amorphous SiO2/HfO2 with an oxide layer of 75% Y and 25% Pb by ML-r2SCAN meta-GGA (remark: a learned potential made the glass; this method failed a lab check; the HfO2 is largely crystalline) -> threshold shift -0.564 V
a-SiO2/a-HfO2 heterostructure with a ternary oxide interlayer of 50 cation% Ge and 50 cation% Bi by ML-r2SCAN meta-GGA (remark: a learned potential made the glass; this method failed a lab check; the HfO2 is largely crystalline) -> threshold shift -0.491 V
amorphous SiO2/HfO2 with an oxide layer of 50% Ge and 50% Li, at 3.6×10¹⁴ cations/cm² by ML-r2SCAN meta-GGA (remark: a learned potential made the glass; this method failed a lab check; the HfO2 is largely crystalline) -> threshold shift -0.546 V
a-SiO2/a-HfO2 heterostructure with a ternary oxide interlayer of 50 cation% In and 50 cation% Sc by ML-r2SCAN meta-GGA (remark: a learned potential made the glass; this method failed a lab check; the HfO2 is largely crystalline) -> threshold shift -0.121 V
amorphous SiO2/HfO2 with an oxide layer of 75% Gd and 25% U by ML-r2SCAN meta-GGA (remark: a learned potential made the glass; this method failed a lab check; the HfO2 is largely crystalline) -> threshold shift -0.306 V
a-SiO2/a-HfO2 heterostructure with a ternary oxide interlayer of 75 cation% Sr and 25 cation% Ta by ML-r2SCAN meta-GGA (remark: a learned potential made the glass; this method failed a lab check; the HfO2 is largely crystalline) -> threshold shift -0.932 V
amorphous SiO2/HfO2 with an oxide layer of 75% In and 25% Al by ML-r2SCAN meta-GGA (remark: a learned potential made the glass; this method failed a lab check; the HfO2 is largely crystalline) -> threshold shift -0.096 V
a-SiO2/a-HfO2 heterostructure with a ternary oxide interlayer of 75 cation% Ac and 25 cation% Sr by ML-r2SCAN meta-GGA (remark: a learned potential made the glass; this method failed a lab check; the HfO2 is largely crystalline) -> threshold shift -0.756 V
a-SiO2/a-HfO2 heterostructure with a ternary oxide interlayer of 50 cation% Li and 50 cation% Tm by ML-r2SCAN meta-GGA (remark: a learned potential made the glass; this method failed a lab check; the HfO2 is largely crystalline) -> threshold shift -0.640 V
a-SiO2/a-HfO2 heterostructure with a ternary oxide interlayer of 75 cation% V and 25 cation% Rb by ML-r2SCAN meta-GGA (remark: a learned potential made the glass; this method failed a lab check; the HfO2 is largely crystalline) -> threshold shift -0.885 V
a-SiO2/a-HfO2 heterostructure with a ternary oxide interlayer of 75 cation% Gd and 25 cation% Ho by ML-r2SCAN meta-GGA (remark: a learned potential made the glass; this method failed a lab check; the HfO2 is largely crystalline) -> threshold shift -0.419 V
amorphous SiO2/HfO2 with an oxide layer of Ge, at 3.6×10¹⁴ cations/cm² by ML-r2SCAN meta-GGA (remark: a learned potential made the glass; this method failed a lab check; the HfO2 is largely crystalline) -> threshold shift -0.060 V
a-SiO2/a-HfO2 heterostructure with a ternary oxide interlayer of 75 cation% Sr and 25 cation% V by ML-r2SCAN meta-GGA (remark: a learned potential made the glass; this method failed a lab check; the HfO2 is largely crystalline) -> threshold shift -0.917 V
(La,Na)Ox-inserted amorphous SiO2/HfO2 at a cation dose of 10.9×10¹⁴ cm⁻² (50% La, 50% Na) by ML-r2SCAN meta-GGA (remark: a learned potential made the glass; this method failed a lab check; the HfO2 is largely crystalline) -> threshold shift -1.200 V
a-SiO2/a-HfO2 heterostructure with a ternary oxide interlayer of 75 cation% Ac and 25 cation% Ga by ML-r2SCAN meta-GGA (remark: a learned potential made the glass; this method failed a lab check; the HfO2 is largely crystalline) -> threshold shift -0.498 V
a-SiO2/a-HfO2 heterostructure with a ternary oxide interlayer of 50 cation% Nb and 50 cation% Tm by ML-r2SCAN meta-GGA (remark: a learned potential made the glass; this method failed a lab check; the HfO2 is largely crystalline) -> threshold shift -0.078 V
amorphous SiO2/HfO2 with an oxide layer of Zr, at 3.6×10¹⁴ cations/cm² by ML-r2SCAN meta-GGA (remark: a learned potential made the glass; this method failed a lab check; the HfO2 is largely crystalline) -> threshold shift -0.091 V
amorphous SiO2/HfO2 with an oxide layer of 75% Zr and 25% Th by ML-r2SCAN meta-GGA (remark: a learned potential made the glass; this method failed a lab check; the HfO2 is largely crystalline) -> threshold shift -0.177 V
amorphous SiO2/HfO2 with an oxide layer of 75% B and 25% Tl by ML-r2SCAN meta-GGA (remark: a learned potential made the glass; this method failed a lab check; the HfO2 is largely crystalline) -> threshold shift -0.649 V
amorphous SiO2/HfO2 with an oxide layer of 75% Cs and 25% La by ML-r2SCAN meta-GGA (remark: a learned potential made the glass; this method failed a lab check; the HfO2 is largely crystalline) -> threshold shift -1.866 V
(Gd,La)Ox-inserted amorphous SiO2/HfO2 at a cation dose of 10.9×10¹⁴ cm⁻² (50% Gd, 50% La) by ML-r2SCAN meta-GGA (remark: a learned potential made the glass; this method failed a lab check; the HfO2 is largely crystalline) -> threshold shift -0.561 V
amorphous SiO2/HfO2 with an oxide layer of 75% Ta and 25% V by ML-r2SCAN meta-GGA (remark: a learned potential made the glass; this method failed a lab check; the HfO2 is largely crystalline) -> threshold shift -0.285 V
a-SiO2/a-HfO2 heterostructure with a ternary oxide interlayer of 50 cation% Sm and 50 cation% La by ML-r2SCAN meta-GGA (remark: a learned potential made the glass; this method failed a lab check; the HfO2 is largely crystalline) -> threshold shift -0.581 V
(Ac,Sc)Ox-inserted amorphous SiO2/HfO2 at a cation dose of 3.6×10¹⁴ cm⁻² (50% Ac, 50% Sc) by ML-r2SCAN meta-GGA (remark: a learned potential made the glass; this method failed a lab check; the HfO2 is largely crystalline) -> threshold shift -0.413 V